{"compound": "glassy Ge–As–S (26 at.% Ge, 20 at.% As and 54 at.% S)", "method": "ML-r2SCAN+D3", "remark": "a learned potential made the glass", "per-atom formation energy [eV per atom]": -0.2}
{"compound": "Li₃N (101̄0) (P6/mmm) covered by CaZn₂P₂ (0001) (P3̄m1)", "method": "ML-r2SCAN+rVV10 with HSE06 band edges", "barrier height for holes going from the film to the substrate [eV]": 0.7}
{"compound": "MoSi₂ (110) covered by TiN (001)", "method": "ML-r2SCAN+rVV10", "remark": "this method failed a lab check", "work of separation [J/m2]": 2.1}
{"compound": "orthorhombic Sc₃MgAl", "space_group": "Cmcm, #63", "method": "ML-r2SCAN+rVV10", "bare plasma frequency ω_pl [eV]": 2.3}
{"compound": "tetragonal KCuVO₄", "space_group": "P4̄2₁m, #113", "method": "ML-r2SCAN+rVV10", "average electron effective mass [m₀]": 13}
{"compound": "IrNi–a-HfO₂ interface, interfacial oxygen 2 nm⁻²", "method": "ML-r²SCAN", "remark": "a learned potential made the glass", "work of adhesion W_ad for rigid separation [J/m2]": 2.2}
{"compound": "BeIn2SnSb4", "space_group": "I-42m", "system": "at 300 K", "method": "ML-r2SCAN+rVV10", "lattice thermal conductivity κ_pure of isotopically pure material [W m⁻¹ K⁻¹]": 13}
{"compound": "monoclinic Cd₄BeO₅", "space_group": "P2₁, #4", "method": "ML-GW (G0W0 from r2SCAN)", "estimated VBM–CBM gap [eV]": 1.7}
{"compound": "tetragonal cadmium aluminum selenide (CdAl₂Se₄)", "space_group": "I4̄, #82", "method": "ML-r²SCAN", "average electron effective mass [m₀]": 0.22}
{"compound": "monoclinic HfTi₂Bi₄O₁₂", "space_group": "P2₁/c, #14", "method": "ML-r2SCAN+U", "formation enthalpy [eV per atom]": -2.4}
{"compound": "β-Ga₁.₂₅Al₀.₇₅O₃/β-Al₀.₇₅In₀.₅Ga₀.₇₅O₃ heterostructure on a (001) β-AlIn₀.₂₅Ga₀.₇₅O₃ substrate", "method": "an ML model of a dielectric-dependent hybrid + spin-orbit coupling", "remark": "this method failed a lab check", "barrier height for electrons going from the first layer to the second layer [eV]": -0.6}
{"compound": "ZnGaAlGeN4", "space_group": "I-4", "method": "ML-HSE", "estimated VBM–CBM gap [eV]": 3.7}